Calculated results with some random noise added

BN (F-43m), O-on-N substitution next to an empty N lattice site by approximate HSE06 (remark: O_N–v_N can rearrange into a lower defect; v_N can rearrange into a lower defect) -> equilibrium binding energy at the conduction band's bottom 1.81 eV
HfZrO4 (Pc), Ta on Hf's site next to Y on Zr's site, an ordered alloy by approximate HSE06 -> charge-neutral pair binding energy 4.55 eV